These calculated values have been blurred a little, so none is exact.

We report the approximate DFT-r2SCAN binding energy between a solute atom and a vacancy (positive if favourable) for migration of the Cu(Al)–v(Al) pair in aluminum as 0.09 eV.
Entry for migration of the Al(Ru)–v(Ru) pair in ruthenium metal: approximate DFT-r2SCAN binding energy between a solute atom and a vacancy (positive if favourable) = about 0.23 eV.
According to approximate DFT-r2SCAN, the binding energy between a solute atom and a vacancy (positive if favourable) for migration of the Ge(Pt)–v(Pt) pair in platinum equals about 0.24 eV.
Going by approximate DFT-r2SCAN, the binding energy between a solute atom and a vacancy (positive if favourable) for Zr migration by the vacancy mechanism in Pt (Fm-3m, fcc, on Pt's site, paired with a vacancy of Pt) should be -0.12 eV.
Based on approximate DFT-r2SCAN, the binding energy between a solute atom and a vacancy (positive if favourable) for migration of the Ge(Pt)–v(Pt) pair in platinum is estimated at about 0.25 eV.
For migration of the Mn(Pt)–v(Pt) pair in platinum (remark: In r2SCAN the guest polarises the host, so that the supercell has 16 Bohr magnetons at the lowest form, and 8 at the saddle), we find the approximate DFT-r2SCAN binding energy between a solute atom and a vacancy (positive if favourable) to be 0.04 eV.
We consider migration of the Mg(Ta)–v(Ta) pair in tantalum metal (Im-3m, bcc), for which the approximate DFT-r2SCAN binding energy between a solute atom and a vacancy (positive if favourable) is about 0.27 eV.
The approximate DFT-r2SCAN data give the binding energy between a solute atom and a vacancy (positive if favourable) for migration of the Ti(Ag)–v(Ag) pair in elemental silver as 0.0 eV.
Next is migration of the Mg(Ta)–v(Ta) pair in tantalum metal (Im-3m, bcc), where approximate DFT-r2SCAN puts the binding energy between a solute atom and a vacancy (positive if favourable) at 0.23 eV.
For migration of the Au(Rh)–v(Rh) pair in rhodium metal, the binding energy between a solute atom and a vacancy (positive if favourable) expected from approximate DFT-r2SCAN is about 0.30 eV.
Result for migration of the Co(Au)–v(Au) pair in gold, approximate DFT-r2SCAN level, binding energy between a solute atom and a vacancy (positive if favourable): about 0.0 eV.
[approximate DFT-r2SCAN] The binding energy between a solute atom and a vacancy (positive if favourable) for migration of the Mn(Ru)–v(Ru) pair in ruthenium metal is 0.11 eV.
In this work, the binding energy between a solute atom and a vacancy (positive if favourable) for migration of the Ta(Nb)–v(Nb) pair in niobium metal at the approximate DFT-r2SCAN level is 0.0 eV.
Modelling Pd migration by the vacancy mechanism in Ta (Im-3m, bcc, on Ta's site, paired with a vacancy of Ta) with approximate DFT-r2SCAN, one finds that the binding energy between a solute atom and a vacancy (positive if favourable) is about 0.2 eV.
Density functional theory with approximate DFT-r2SCAN puts the binding energy between a solute atom and a vacancy (positive if favourable) for migration of the Mo(Al)–v(Al) pair in aluminum at 0.15 eV.
Q: What is the approximate DFT-r2SCAN binding energy between a solute atom and a vacancy (positive if favourable) for Ti migration by the vacancy mechanism in Rh (Fm-3m, fcc, on Rh's site, paired with a vacancy of Rh)? A: -0.02 eV.
